Within an ML model of a dielectric-dependent hybrid+SOC, LaAl0.5Lu0.5O3/Sr0.5Ca0.5TiO3 on SrSnO3(001) (remark: this method failed a lab check) is found to have a conduction band discontinuity ΔE<sub>c</sub> (positive if higher in Sr<sub>0.5</sub>Ca<sub>0.5</sub>TiO<sub>3</sub>) of -2.99 eV.
Within an ML model of a dielectric-dependent hybrid+SOC, the β-Al<sub>0.25</sub>In<sub>0.25</sub>Ga<sub>1.5</sub>O<sub>3</sub>/β-(Al<sub>x</sub>Ga<sub>1−x</sub>)<sub>2</sub>O<sub>3</sub> (x = 0.375) heterojunction (substrate: β-Al<sub>1.25</sub>Ga<sub>0.75</sub>O<sub>3</sub>(010)) (remark: this method failed a lab check) is found to have a conduction band discontinuity ΔE<sub>c</sub> (positive if higher in β-Al<sub>0.75</sub>Ga<sub>1.25</sub>O<sub>3</sub>) of 0.91 eV.
Within an ML model of a dielectric-dependent hybrid+SOC, the K<sub>0.5</sub>Ag<sub>0.5</sub>Nb<sub>0.5</sub>Sb<sub>0.5</sub>O<sub>3</sub>/K<sub>x</sub>Na<sub>1−x</sub>TaO<sub>3</sub> (x = 0.5) heterojunction (substrate: Sr<sub>0.5</sub>Pb<sub>0.5</sub>SnO<sub>3</sub>(001)) (remark: this method failed a lab check) is found to have a conduction band discontinuity ΔE<sub>c</sub> (positive if higher in K<sub>0.5</sub>Na<sub>0.5</sub>TaO<sub>3</sub>) of -0.24 eV.
Within an ML model of a dielectric-dependent hybrid+SOC, the β-Al<sub>x</sub>In<sub>1−x</sub>GaO<sub>3</sub> (x = 0.75)/β-Al<sub>0.5</sub>In<sub>0.25</sub>Ga<sub>1.25</sub>O<sub>3</sub> heterojunction (substrate: β-Ga<sub>2</sub>O<sub>3</sub>(001)) (remark: this method failed a lab check) is found to have a conduction band discontinuity ΔE<sub>c</sub> (positive if higher in β-Al<sub>0.5</sub>In<sub>0.25</sub>Ga<sub>1.25</sub>O<sub>3</sub>) of -0.24 eV.
the Na<sub>x</sub>Ag<sub>1−x</sub>NbO<sub>3</sub> (x = 0.5)/SrHf<sub>x</sub>Sn<sub>1−x</sub>O<sub>3</sub> (x = 0.75) heterojunction (substrate: KTa<sub>0.5</sub>Nb<sub>0.5</sub>O<sub>3</sub>(001)) was studied in an ML model of a dielectric-dependent hybrid+SOC (remark: this method failed a lab check), where its conduction band discontinuity ΔE<sub>c</sub> (positive if higher in SrHf<sub>0.75</sub>Sn<sub>0.25</sub>O<sub>3</sub>) equals 3.04 eV.
Within an ML model of a dielectric-dependent hybrid+SOC, Sr0.5Pb0.5Hf0.5Ge0.5O3/KTaO3 on CaZrO3(001) (remark: this method failed a lab check) is found to have a conduction band discontinuity ΔE<sub>c</sub> (positive if higher in KTaO<sub>3</sub>) of -1.33 eV.
the β-(Al<sub>x</sub>Ga<sub>1−x</sub>)<sub>2</sub>O<sub>3</sub> (x = 0.375)/β-AlIn<sub>x</sub>Ga<sub>1−x</sub>O<sub>3</sub> (x = 0.5) heterojunction (substrate: β-Ga<sub>2</sub>O<sub>3</sub>(−201)) was studied in an ML model of a dielectric-dependent hybrid+SOC (remark: this method failed a lab check), where its conduction band discontinuity ΔE<sub>c</sub> (positive if higher in β-AlIn<sub>0.5</sub>Ga<sub>0.5</sub>O<sub>3</sub>) equals -0.28 eV.
the NaSbO<sub>3</sub>/Sr<sub>0.5</sub>Pb<sub>0.5</sub>Hf<sub>0.5</sub>Ti<sub>0.5</sub>O<sub>3</sub> heterojunction (substrate: PbHf<sub>0.25</sub>Ti<sub>0.75</sub>O<sub>3</sub>(001)) was studied in an ML model of a dielectric-dependent hybrid+SOC (remark: this method failed a lab check), where its conduction band discontinuity ΔE<sub>c</sub> (positive if higher in Sr<sub>0.5</sub>Pb<sub>0.5</sub>Hf<sub>0.5</sub>Ti<sub>0.5</sub>O<sub>3</sub>) equals 2.15 eV.